These calculated values have been blurred a little, so none is exact.

For a Σ5(210) GB in Mo with O substituted at the compressed site, the mean segregation energy ΔE$_{seg}$ per point defect at the approximate r2SCAN (VASP, on a learned potential's structure, coarse mesh) level of theory is about -2.74 eV.
Going by approximate HSE06 (Ansatz, on a learned potential's structure, coarse mesh), the mean segregation energy ΔE$_{seg}$ per point defect for the (10-15) ruthenium grain boundary containing an interstitial sulfur impurity in cavity 2 should be -2.5 eV.
At the approximate r2SCAN (Ansatz, on a learned potential's structure, mesh ang: 32) level, the mean segregation energy ΔE$_{seg}$ per point defect for a Σ5(310) grain boundary in Mo with N in hole 1 and O in hole 2 and C for its tight atom is about -1.5 eV.
Note that the approximate r2SCAN (Ansatz) mean segregation energy ΔE$_{seg}$ per point defect for a Σ9(221) cobalt bicrystal with phosphorus occupying grain-boundary interstice 1 is about -0.3 eV.
